Na2O(111) on SrZnF4(001) was studied in ML-r2SCAN+rVV10 (remark: this method failed a lab check), where its work of separation equals 0.6 J/m².
Within ML-r2SCAN+rVV10, Fe(110) on NiSi(111) (remark: this method failed a lab check) is found to have a work of separation of 4.2 J/m².
Within ML-r2SCAN+rVV10, HfSiS(001) on HfSe2(0001) (remark: this method failed a lab check) is found to have a work of separation of 0.3 J/m².
Within ML-r2SCAN+rVV10, P63mc MoN(10-10) on I-4 ZnAl2Se4(100) (remark: this method failed a lab check) is found to have a work of separation of 0.9 J/m².
Within ML-r2SCAN+rVV10, BaO(100) on CaF2(110) (remark: this method failed a lab check) is found to have a work of separation of 0.8 J/m².
Within ML-r2SCAN+rVV10, OsAl2(001) on CoAl2O4(100) (remark: this method failed a lab check) is found to have a work of separation of 3.0 J/m².
Within ML-r2SCAN+rVV10, P63/mmc Lu(10-10) on Cmcm Zr3AlN(010) (remark: this method failed a lab check) is found to have a work of separation of 3.1 J/m².
Within ML-r2SCAN+rVV10, LiH(100) on Sb2S3(100) (remark: this method failed a lab check) is found to have a work of separation of 0.2 J/m².
Within ML-r2SCAN+rVV10, FeAl3Si2(001) on rhombohedral Al2O3(0001) (remark: this method failed a lab check) is found to have a work of separation of 2.0 J/m².
Within ML-r2SCAN+rVV10, Fm-3m Cs2ZrCl6(110) on P63/mmc WSe2(0001) (remark: this method failed a lab check) is found to have a work of separation of 0.2 J/m².
Fm-3m Au(100) on Pm-3n Nb3Te(111) was studied in ML-r2SCAN+rVV10 (remark: this method failed a lab check), where its work of separation equals 3.6 J/m².
SrTiO3(110) on IrO2(100) was studied in ML-r2SCAN+rVV10 (remark: this method failed a lab check), where its work of separation equals 2.3 J/m².